Machine-learning estimates, not calculations

[ML-predicted HSE06] wurtzite AlN, I–In complex (IN–InAl): pairing energy (I_N (q = 0) + In_Al (q = 0) -> (I_N–In_Al) (q = 0), > 0 is attractive) = 0.34 eV
[surrogate HSE06] zincblende GaAs (F-43m), Li–S complex (LiGa–SAs): pairing energy (neutral pair from neutral constituents, > 0 is attractive) = 2.21 eV
[estimated HSE06] beta-Si3N4 (P63/m), interstitial Fe next to interstitial H: pairing energy (Fe_i (q = 0) + H_i (q = -1) -> (Fe_i–H_i) (q = -1), > 0 is attractive) = 0.68 eV
[ML-HSE06] θ-Al2O3 (C2/m), P on O's site next to interstitial Ni: pairing energy (P_O (q = 0) + Ni_i (q = +1) -> (P_O–Ni_i) (q = +1), > 0 is attractive) = 1.48 eV
[ML-estimated HSE06] β-SiC, Al–F complex (AlSi–FC): pairing energy (neutral pair from neutral constituents, > 0 is attractive) = 3.39 eV
[surrogate HSE06] β-Ga2O3, Zn–Ni complex (Zn_Ga–Ni_i): pairing energy (Zn_Ga (q = -1) + Ni_i (q = +2) -> (Zn_Ga–Ni_i) (q = +1), > 0 is attractive) = 1.3 eV
[surrogate HSE06] zincblende InP (F-43m), Si–Fe complex (Si_In–Fe_i): pairing energy (Si_In (q = +1) + Fe_i (q = +1) -> (Si_In–Fe_i) (q = +2), > 0 is attractive) = -0.23 eV
[ML-HSE06] monoclinic ZrO2 (P21/c), F on O's site next to K on Zr's site: pairing energy (Fermi energy at the conduction band edge, > 0 is attractive) = 1.14 eV
[ML-predicted HSE06] zinc-blende SiGe (F-43m), B on Si's site next to P on Ge's site, an ordered alloy: pairing energy (B_Si (q = -1) + P_Ge (q = +1) -> (B_Si–P_Ge) (q = 0), > 0 is attractive) = 0.3 eV
[surrogate HSE06] diamond cubic Si, Zr–Mn complex (Zr_Si–Mn_i): pairing energy (Zr_Si (q = 0) + Mn_i (q = 0) -> (Zr_Si–Mn_i) (q = 0), > 0 is attractive) = 0.39 eV
[ML-HSE06] hexagonal La2O3 (P-3m1), Be on La's site next to a vacancy of O: pairing energy (Fermi energy at mid-gap, > 0 is attractive) = 0.95 eV
[ML-HSE06] rhombohedral LaAlO3, As–Si complex (AsLa–SiO): pairing energy (As_La (q = 0) + Si_O (q = +4) -> (As_La–Si_O) (q = +4), > 0 is attractive) = 2.86 eV